Estimates, from a fitted model

Columns: ML-estimated linear thermal expansivity [×10⁻⁶ K⁻¹]; ML-estimated volume per atom [Å³]; ML-estimated thermal conductivity [W/(m K)]
Pd0.85W0.15, 10, 14.58, 23.0
PbTe0.44Se0.56, 20, 30.6, 1.34
In6Ag8Ir9Au6, 12, 16.48, 21.7
LuO6, 23, 14.13, 1.74
ZrNb4C5, 7.5, 11.36, 38.5
KHo(WO4)2, 10, 13.08, 2.89
TiHfNiC [P63/mmc], 8.0, 13.37, 19.5
NbTe6As2, 16, 28.1, 4.59
W4Ti0.8Co0.2C4.7, 5.5, 10.46, 32.3
Zn0.4Ba0.6LiF2.8O0.1, 23, 12.41, 1.38
La4Ag2Ge2TeSe10, 12, 25.7, 0.55
SmTi3PO10, 6.3, 12.05, 2.17
BaRbF3, 23, 22.0, 1.89
As6.8P1.2S8.1, 29, 25.6, 1.27
NbHfInC [P63/mmc, no. 194], 8, 16.32, 24.7
Tl2FeAs2Se5, 17, 26.1, 0.67